Estimates from a network trained on simulations for real and hypothetical materials (not first-principles results).

Calculations on the (Th_Si + Si_Th) defect complex in thorium silicate (ThSiO$_{4}$) [Ia-3d, no. 230] (charge: 0) with ML-r2SCAN meta-GGA yield a formation energy of a pair of neighbouring anti-site defects of 5.9 eV.